# Machine-learning estimates for materials that may not exist (not calculations)

CeEu₂TaO₆ (P2₁/c, No. 14); ML-r2SCAN+U; CBM effective mass 1.5 m_e
Na3GeRh3O8 (R-3m); ML-r2SCAN meta-GGA; CBM effective mass 1.0 m_e
HfTa(VO₄)₃ (R3c, No. 161); ML-r2SCAN meta-GGA; CBM effective mass 1.6 m_e
GaB6PSe4S (C2/c); ML-r2SCAN+rVV10; CBM effective mass 0.5 m_e
La3SbSe3 (R3c); ML-r2SCAN+rVV10; CBM effective mass 0.6 m_e
In₂AlAsP₂ (I-4m2, No. 119); ML-r2SCAN meta-GGA; CBM effective mass 0.12 m_e
C₇H₆Cl₂O₃Pb (P-1, No. 2); ML-r2SCAN+rVV10; CBM effective mass 3 m_e
LiYMo₆S₈ (P-1, No. 2); ML-r2SCAN+rVV10; CBM effective mass 1.8 m_e